β-AlIn₀.₅Ga₀.₅O₃/β-In₂O₃ heterojunction, (2̄01) orientation, at the in-plane lattice constant of β-Ga₂O₃ by an ML model of a dielectric-dependent hybrid+SOC (remark: this method failed a lab check) -> conduction band step from β-AlIn₀.₅Ga₀.₅O₃ to β-In₂O₃ -1.22 eV